{"formula": "orthorhombic Sr2PO3N", "sg": "Pnma, #62", "case": "Br-on-O substitution, at the chemical potential limit most favorable to the defect", "xc": "ML-r²SCAN with HSE06 band edges", "remark": "further charges may be stable", "defect formation energy E^f for a mid-gap Fermi level [eV]": 3.3}
{"formula": "orthorhombic ZnCuS2", "sg": "Pnma, #62", "case": "Zn-site vacancy, at the chemical potential limit most favorable to the defect", "xc": "ML-r²SCAN+rVV10 with HSE06 band edges", "remark": "further charges may be stable", "defect formation energy E^f for a mid-gap Fermi level [eV]": 1.1}
{"formula": "monoclinic Ge2P2Se6", "sg": "P21/c, #14", "case": "H in an interstitial position", "xc": "an ML model of the study of a defect (r²SCAN+rVV10, against HSE06's band edges)", "remark": "further charges may be stable", "defect formation energy (DFE) with EF at the center of the band gap, under defect-favoring growth conditions [eV]": 1.3}
{"formula": "BaSr2O3", "sg": "P-3m1", "case": "F on O's site, in the growth that favours it most", "xc": "ML-r²SCAN with HSE06 band edges", "remark": "further charges may be stable", "defect formation energy E^f for a mid-gap Fermi level [eV]": -1.2}
{"formula": "tetragonal BeCdSn2As4", "sg": "I-4, #82", "case": "Cu-on-Be substitution, at the chemical potential limit most favorable to the defect", "xc": "ML-r²SCAN+rVV10 with HSE06 band edges", "remark": "further charges may be stable", "defect formation energy E^f for a mid-gap Fermi level [eV]": 0.2}
{"formula": "monoclinic LuNbO4", "sg": "C2/c, #15", "case": "vanadium-on-Nb substitution, at the chemical potential limit most favorable to the defect", "xc": "ML-r²SCAN with HSE06 band edges", "remark": "further charges may be stable", "defect formation energy E^f for a mid-gap Fermi level [eV]": 0.0}
{"formula": "tetragonal Ba4In2Te2Se5", "sg": "P4/mbm, #127", "case": "Mn-on-In substitution", "xc": "an ML model of the study of a defect (r²SCAN+rVV10, against HSE06's band edges, with one trapped carrier's self-interaction removed)", "remark": "further charges may be stable", "defect formation energy (DFE) with EF at the center of the band gap, under defect-favoring growth conditions [eV]": 0.0}
{"formula": "Na3Tm2InSe6", "sg": "C2/m", "case": "Sn on In's site, in the growth that favours it most", "xc": "ML-r²SCAN+rVV10 with HSE06 band edges", "remark": "further charges may be stable", "defect formation energy E^f for a mid-gap Fermi level [eV]": 0.1}
{"formula": "monoclinic Ga2O3", "sg": "C2/m, #12", "case": "Mg-on-Ga substitution", "xc": "an ML model of the study of a defect (r²SCAN, against HSE06's band edges)", "remark": "further charges may be stable", "defect formation energy (DFE) with EF at the center of the band gap, under defect-favoring growth conditions [eV]": 1.1}
{"formula": "triclinic ordered SiSe0.25S0.75", "sg": "P-1, #2", "case": "H in an interstitial position", "xc": "an ML model of the study of a defect (r²SCAN+rVV10, against HSE06's band edges)", "remark": "further charges may be stable", "defect formation energy (DFE) with EF at the center of the band gap, under defect-favoring growth conditions [eV]": 1.4}
{"formula": "BaThS4", "sg": "P21", "case": "Sb on S's site, in the growth that favours it most", "xc": "ML-r²SCAN+rVV10 with HSE06 band edges", "remark": "further charges may be stable", "defect formation energy E^f for a mid-gap Fermi level [eV]": 2.0}
{"formula": "PbS3", "sg": "P21/m", "case": "interstitial P", "xc": "an ML model of the study of a defect (r²SCAN+rVV10, against HSE06's band edges)", "remark": "further charges may be stable", "defect formation energy (DFE) with EF at the center of the band gap, under defect-favoring growth conditions [eV]": 1.7}
{"formula": "rhombohedral CrHfTiO7", "sg": "R-3m, #166", "case": "native Ti interstitial, at the chemical potential limit most favorable to the defect", "xc": "ML-r²SCAN with HSE06 band edges", "remark": "further charges may be stable", "defect formation energy E^f for a mid-gap Fermi level [eV]": -0.2}
{"formula": "tetragonal Cu2CdSnTe4", "sg": "I-42m, #121", "case": "Al in an interstitial position", "xc": "an ML model of the study of a defect (r²SCAN, against HSE06's band edges)", "remark": "further charges may be stable", "defect formation energy (DFE) with EF at the center of the band gap, under defect-favoring growth conditions [eV]": 2.4}
{"formula": "monoclinic CuAl3TeS4", "sg": "C2, #5", "case": "N-on-S substitution, at the chemical potential limit most favorable to the defect", "xc": "ML-r²SCAN with HSE06 band edges", "remark": "further charges may be stable", "defect formation energy E^f for a mid-gap Fermi level [eV]": 1.6}
{"formula": "orthorhombic Li3GaAs2", "sg": "Ibam, #72", "case": "Cd in an interstitial position", "xc": "an ML model of the study of a defect (r²SCAN+rVV10, against HSE06's band edges)", "remark": "further charges may be stable", "defect formation energy (DFE) with EF at the center of the band gap, under defect-favoring growth conditions [eV]": 2.2}
{"formula": "monoclinic SrSi(PO4)2", "sg": "C2/m, #12", "case": "Cl-on-O substitution, at the chemical potential limit most favorable to the defect", "xc": "ML-r²SCAN with HSE06 band edges", "remark": "further charges may be stable", "defect formation energy E^f for a mid-gap Fermi level [eV]": 2.5}
{"formula": "YCuS2", "sg": "P3m1", "case": "Y on Cu's site, in the growth that favours it most", "xc": "ML-r²SCAN+rVV10 with HSE06 band edges", "remark": "further charges may be stable", "defect formation energy E^f for a mid-gap Fermi level [eV]": 2.8}
{"formula": "monoclinic Sr2SnO4", "sg": "P21/c, #14", "case": "C-on-O substitution, at the chemical potential limit most favorable to the defect", "xc": "ML-r²SCAN with HSE06 band edges", "remark": "further charges may be stable", "defect formation energy E^f for a mid-gap Fermi level [eV]": 3.8}
{"formula": "rhombohedral La6MoO12", "sg": "R-3, #148", "case": "native La interstitial, at the chemical potential limit most favorable to the defect", "xc": "ML-r²SCAN with HSE06 band edges", "remark": "further charges may be stable", "defect formation energy E^f for a mid-gap Fermi level [eV]": 1.1}
{"formula": "orthorhombic ScSbTe3", "sg": "Pnma, #62", "case": "Sn-on-Sb substitution, at the chemical potential limit most favorable to the defect", "xc": "ML-r²SCAN+rVV10 with HSE06 band edges", "remark": "further charges may be stable", "defect formation energy E^f for a mid-gap Fermi level [eV]": 0.0}
{"formula": "hexagonal InAs", "sg": "P63mc, #186", "case": "Cu-on-In substitution, at the chemical potential limit most favorable to the defect", "xc": "ML-r²SCAN+rVV10 with HSE06 band edges", "remark": "further charges may be stable", "defect formation energy E^f for a mid-gap Fermi level [eV]": 1.4}
{"formula": "Cu2HgTiTe4", "sg": "P-42m", "case": "Al on Hg's site, in the growth that favours it most", "xc": "ML-r²SCAN with HSE06 band edges", "remark": "further charges may be stable", "defect formation energy E^f for a mid-gap Fermi level [eV]": 0.4}
{"formula": "LiTa3O8", "sg": "C2/c", "case": "N on O's site, in the growth that favours it most", "xc": "ML-r²SCAN with HSE06 band edges", "remark": "further charges may be stable", "defect formation energy E^f for a mid-gap Fermi level [eV]": 1.9}
{"formula": "triclinic Sr2MnAlSe5", "sg": "P1, #1", "case": "Al antisite on the Sr site, at the chemical potential limit most favorable to the defect", "xc": "ML-r²SCAN with HSE06 band edges", "remark": "further charges may be stable", "defect formation energy E^f for a mid-gap Fermi level [eV]": 1.3}
{"formula": "tetragonal PbCrO4", "sg": "I41/amd, #141", "case": "Tl-on-Pb substitution", "xc": "an ML model of the study of a defect (r²SCAN, against HSE06's band edges, with one trapped carrier's self-interaction removed)", "remark": "further charges may be stable", "defect formation energy (DFE) with EF at the center of the band gap, under defect-favoring growth conditions [eV]": 0.7}
{"formula": "orthorhombic MgCaSe2", "sg": "Ibca, #73", "case": "Fe-on-Mg substitution, at the chemical potential limit most favorable to the defect", "xc": "ML-r²SCAN+rVV10 with HSE06 band edges", "remark": "further charges may be stable", "defect formation energy E^f for a mid-gap Fermi level [eV]": 0.5}
{"formula": "orthorhombic Sc2MoO6", "sg": "Aea2, #41", "case": "Zr-on-Sc substitution", "xc": "an ML model of the study of a defect (r²SCAN, against HSE06's band edges)", "remark": "further charges may be stable", "defect formation energy (DFE) with EF at the center of the band gap, under defect-favoring growth conditions [eV]": -0.8}
{"formula": "cubic PtIn6Ge2O9", "sg": "Fm-3m, #225", "case": "H-on-O substitution, at the chemical potential limit most favorable to the defect", "xc": "ML-r²SCAN with HSE06 band edges", "remark": "further charges may be stable", "defect formation energy E^f for a mid-gap Fermi level [eV]": 0.6}
{"formula": "cubic Ga7Si2O8F13", "sg": "Fd-3m, #227", "case": "native F interstitial, at the chemical potential limit most favorable to the defect", "xc": "ML-r²SCAN with HSE06 band edges", "remark": "further charges may be stable", "defect formation energy E^f for a mid-gap Fermi level [eV]": 3.0}
{"formula": "SrCa2CdS4", "sg": "Cmmm", "case": "Na on Ca's site", "xc": "an ML model of the study of a defect (r²SCAN, against HSE06's band edges, with one trapped carrier's self-interaction removed)", "remark": "further charges may be stable", "defect formation energy (DFE) with EF at the center of the band gap, under defect-favoring growth conditions [eV]": -0.3}
{"formula": "orthorhombic CaBiO2Br", "sg": "Cmcm, #63", "case": "H in an interstitial position, at the chemical potential limit most favorable to the defect", "xc": "ML-r²SCAN with HSE06 band edges", "remark": "further charges may be stable", "defect formation energy E^f for a mid-gap Fermi level [eV]": 1.1}